These calculated values have been blurred a little, so none is exact

approximate HSE06 predicts that a nearest-neighbor pair of substitutional niobium on the hafnium sublattice and carbon substituting for oxygen in monoclinic HfO2 has a binding energy (attraction positive) for C_O(+3) + Nb_Hf(+1) → C_O–Nb_Hf(+4) of -0.15 eV.